Machine-learning estimates, not calculations

compound	space group	case	functional	remark	result
2H-MoS2	-	Zn_Mo-Ag_Mo	ML-predicted HSE06 hybrid DFT	-	complex binding energy for (Ag_Mo–Zn_Mo)^0 from Ag_Mo^0 + Zn_Mo^0 (energy released on pairing) 0.92 eV
tetragonal O3SrTi	I4/mcm, No. 140	Va_Ti-Ca_Ti	surrogate HSE06 hybrid DFT	shallow levels aren't counted	(2-/0) charge transition level above the VBM 1.11 eV
zinc-blende SeZn	F-43m, No. 216	N_i-Al_Zn	surrogate HSE06 hybrid DFT	-	complex binding energy for (Al_Zn–N_i)^1+ from Al_Zn^1+ + N_i^0 (energy released on pairing) 0.38 eV
rutile O2Sn	-	Hf_Sn-Al_Sn	ML-HSE06 hybrid DFT	shallow levels aren't counted	(0/1+) charge transition level above the VBM 0.37 eV
3C-GaP	-	N_i-La_Ga	ML-predicted HSE06 hybrid DFT	-	complex binding energy for (La_Ga–N_i)^0 from La_Ga^0 + N_i^0 (energy released on pairing) 0.3 eV
rutile GeO2	-	P_Ge-N_O	ML-predicted HSE06 hybrid DFT	shallow levels aren't counted	(1+/4+) charge transition level above the VBM 0.24 eV
HfO4Zr	Pc, No. 7	Ta_Hf-Sb_Hf, alloy in an ordered configuration	estimated HSE06 hybrid DFT	-	complex binding energy for (Sb_Hf–Ta_Hf)^5- from Sb_Hf^1- + Ta_Hf^4- (energy released on pairing) -0.2 eV
GaInO4Zn	P2/m, No. 10	Sn_Zn-Si_Zn, alloy in an ordered configuration	surrogate HSE06 hybrid DFT	-	complex binding energy for Fermi energy at the valence band edge (energy released on pairing) -1.16 eV
hexagonal La2O3	P-3m1	interstitial F next to interstitial N	ML-HSE06 hybrid DFT	shallow levels aren't counted	(2-/0) charge transition level above the VBM 2.78 eV
rhombohedral FOY	-	Y-vacancy-assisted migration of Y-site W, charge state -2	estimated r2SCAN meta-GGA	-	migration barrier 3.44 eV
BN	F-43m, No. 216	Fe_i-Hf_B	ML-predicted HSE06 hybrid DFT	-	complex binding energy for Fermi energy at the valence band edge (energy released on pairing) -1.02 eV
HfO2	P21/c	Ru migration by the interstitial mechanism, monoclinic, charge +1	surrogate r2SCAN meta-GGA	-	migration barrier 3.13 eV
α-quartz O2Si	-	interstitial Cd diffusion, charge state +2	ML-predicted r2SCAN meta-GGA	-	migration barrier 0.16 eV
monoclinic Ga2O3	-	Cd_Ga-B_Ga	ML-predicted HSE06 hybrid DFT	shallow levels aren't counted	(1-/0) charge transition level above the VBM 1.22 eV
ZnS	F-43m	Mo migration by the interstitial mechanism, zinc-blende, charge +2	estimated HSE06 hybrid DFT	-	migration barrier 1.16 eV
Si2N2O	Cmc21	Ga on O's site next to interstitial vanadium (V, which isn't a vacancy)	estimated HSE06 hybrid DFT	-	complex binding energy for (Ga_O–vanadium_i)^4+ from Ga_O^2+ + vanadium_i^2+ (energy released on pairing) -0.45 eV